Estimated by a model fitted to DFT

formula & symmetry & case & method & remark & result \\
\hline
Ga1 N1 & - & tungsten–tin complex (W_{Ga}–Sn_{Ga}) & ML-estimated HSE06 & - & complex binding energy for Sn_{Ga}^{+1} + W_{Ga}^{+1} → (Sn_{Ga}–W_{Ga})^{+2} (> 0 is attractive) -0.35 eV \\
beta-Si3N4 & P63/m & Nb on Si's site next to a vacancy of Si & surrogate HSE06 & - & complex binding energy for Nb_{Si}^{+1} + Va_{Si}^{-2} → (Nb_{Si}–Va_{Si})^{-1} (> 0 is attractive) 2.5 eV \\
Hf1 O4 Zr1 & Pc & sodium–indium complex (Na_{Zr}–In_{Zr}), long-range-ordered alloy & ML-predicted HSE06 & - & complex binding energy for neutral defects (> 0 is attractive) 0.78 eV \\
Ge & - & fluorine–cobalt complex (F_{i}–Co_{Ge}) & ML-predicted HSE06 & shallow levels aren't counted & (+1/-1) transition level above the valence band 0.14 eV \\